{"compound": "ThPtSi3", "space_group": "P-1", "method": "ML-PBEsol + SOC", "room-temperature resistivity [μΩ-cm]": 40.2}